These calculated values have been blurred a little, so none is exact.

Our approximate DFT-r2SCAN estimate of the impurity energy at the interface relative to the Si interior for an interfacial Sb_Ge or Sb_Si defect in the Ge/Si(110) heterostructure (incorporated dose: 0.8x10^14 at/cm2) is about -0.01 eV.
According to approximate DFT-r2SCAN, the energy of segregation to the interface from within Si0.5Ge0.5 for Sn incorporated on Ge or Si sites at the boundary between the Si0.5Ge0.5 layer and the underlying Si(001) (incorporated dose: 1.69x10^14 at/cm2) (remark: the alloy is an ordered stand-in) equals 0.0 eV.
For the energy of segregation to the interface from within In0.5Ga0.5As for N substituting for As or P at the In0.5Ga0.5As/InP(001) interface (incorporated dose: 0.72x10^14 at/cm2), the approximate DFT-r2SCAN value is about -0.1 eV.
Turning to substitutional As on the N site at the In0.25Ga0.75N/GaN(0001) interface (incorporated dose: 0.71x10^14 at/cm2), the approximate DFT-r2SCAN energy of segregation to the interface from within In0.25Ga0.75N amounts to about -0.1 eV.
Based on approximate DFT-HSE06, the energy of segregation to the interface from within In0.25Ga0.75As for Mg substituting for Ga or In at the In0.25Ga0.75As/GaAs(001) interface (incorporated dose: 1.56x10^14 at/cm2) is estimated at about -0.04 eV.
Approximate DFT-r2SCAN energy of segregation to the interface from within Si0.5Ge0.5 for Mg in place of Ge or Si at the interface of Si0.5Ge0.5 on Si(001) (0.84×10¹⁴ per cm²) (remark: the alloy is an ordered stand-in): 0.06 eV.
